Estimates, from a fitted model

For each compound: ML-estimated volume per atom [Å³]; ML-estimated formation enthalpy [eV/atom]
K₂SrTh₂W₆O₂₄ = 13.95 -2.7
Np₂In₃Cu₃Se₈ (neptunium indium copper selenide) = 23.8 -0.8
NpB₃Se₈ = 23.9 -0.49
Np₅H₃O₄ = 13.96 -2.0
UCd₀.₉Cu₀.₁O₄ (uranium cadmium copper oxide) = 14.04 -2.7
YThF₇ (yttrium thorium fluoride) = 13.96 -4.4
ThSiTe = 25.9 -1.1
USeRu = 19.63 -0.8